All results below come from a machine-learned surrogate that estimates what the named method would give; none is a calculation or measurement. Some random noise has been added.

For the B_Ge substitutional defect paired with the Ca-on-Si substitution at nearest-neighbour distance in SiGe (F-43m), the ML-estimated HSE06 defect-pair binding energy (all species neutral, positive for attraction) is about 1.05 eV.
In the case of a single Cr interstitial directly beside a single Pd interstitial in SiGe, ordered as zinc blende (the real alloy is random), the defect binding energy (pair and separate parts all uncharged, positive means bound) from ML-estimated HSE06 is 1.1 eV.
We report the ML-estimated HSE06 binding energy (separated minus paired, all defects neutral) for a single Se atom replacing Si as a nearest neighbour of the Sb-on-Si substitution in Si (Fd-3m) as about 0.31 eV.
This section concerns the first-neighbour pair formed by the S-on-Se substitution and interstitial Mo in ZnSe, whose neutral-state binding energy in ML-estimated HSE06 is 0.7 eV.
Evaluating the defect binding energy (pair and separate parts all uncharged, positive means bound) for an extra C atom between lattice sites immediately neighbouring the Na-on-Zr substitution in ZrO2 (P21/c) with ML-estimated HSE06 gives about 3.8 eV.
Entry for the W(110)/B-ended aluminium diboride-type HfB2(0001) junction incorporating B at a dose of 1.3e15 cm^-2 (remark: this method has passed no lab check, and failed one on pairs that react): ML-estimated r2SCAN+rVV10 work of separation = 4.15 J/m2.
This section concerns interstitial Zn at an interface site in the Er2Pt/SiGe(110) stack (remark: an idealized interface), whose energy of segregation (dopant at the optimal interface site minus dopant in the semiconductor) in ML-estimated r2SCAN is -2.6 eV.
The ML-estimated r2SCAN+rVV10 prediction for the relaxed separation work (lower of the values for leaving the impurity on the film or on the substrate) of an interface holding N impurities at 8.7e14 cm⁻² between Tl(0001) and Zr-ended 211 MAX-type Zr2SnC(0001) (remark: this method has passed no lab check, and failed one on pairs that react) is 0.74 J/m².
Next is Al(111) on LaB6(111) (calcium hexaboride structure) with F at 0.54 monolayer coverage trapped beneath the film (remark: not checked against measurements), where ML-estimated r2SCAN puts the work of separation (relaxed separated slabs minus the joined interface, per unit area, with the impurity on its preferred side) at 0.6 J/m².
If ML-estimated r2SCAN is used for one Zn atom in place of a host Si atom at the buried interface of Nb3Sn-covered Si(001) (remark: an idealized interface), the resulting bulk-to-interface transfer energy (dopant energy at the best interface site minus that in the semiconductor) is -2.1 eV.
In this work, the relaxed adhesion energy (work per area to split the interface, minimized over which surface keeps the impurity) for the interface between Ag(111) and C-ended tungsten carbide-type WC(0001) containing Cl at a coverage of 0.86 ML (remark: not checked against measurements) at the ML-estimated r2SCAN level is 0.2 J/m².
Note on the product of one Fe atom in an interstitial position falling into a monovacancy in Ge: pair stabilization energy (energy saved by combining two neutral defects into a neutral complex) with ML-estimated HSE06 is about 3.47 eV.
The ML-estimated r2SCAN value of the film-substrate work of separation (including relaxation, with the impurity remaining on the surface where it is more stable) for TiN(001) on YF3(010) (β-YF3 structure) with 1.3e15 atoms/cm² of Mg trapped beneath the film (remark: not checked against measurements) is about 0.2 J/m².
The ML-estimated HSE06 result for the pairing energy (isolated neutral defects minus neutral pair, positive if bound) of Se substituting for Ge adjacent to a single Zr interstitial in SiGe, ordered as zinc blende (the real alloy is random) is 0.92 eV.
